Estimates from a network trained on simulations for real and hypothetical materials (not calculations):

BiOCl(001)/InGaSb2(100) [zincblende (110)]
functional: ML-r2SCAN+rVV10 with HSE06 band edges
VBM of the film relative to the substrate: -3.64 eV

Pt2Si(112) on SnF4(001)
functional: ML-r2SCAN+rVV10
remark: this method failed a lab check
work of separation (WoS): 0.32 J/m^2

amorphous As oxynitride with 36% N
functional: ML-r2SCAN
remark: a learned potential made the glass
estimated bandgap with tail states: 2.33 eV

amorphous Sb62Al38 oxide
functional: ML-HSE06
remark: a learned potential made the glass
estimated bandgap with tail states: 3.77 eV

Nb6FeRh (111) surface (F4132)
functional: ML-r2SCAN
surface energy γ: 2.59 J/m^2

NiAl(110) on bcc W(111)
functional: ML-r2SCAN+rVV10
remark: this method failed a lab check
work of separation (WoS): 3.88 J/m^2

Co2ZrAl (Fm-3m)
functional: ML-r2SCAN
remark: without LO-TO splitting
highest-frequency Γ mode without LO–TO splitting: 312 cm-1

Ag4Si5O12 (Pmm2)
functional: ML-r2SCAN+U and HSE06
high-frequency relative permittivity: 2.79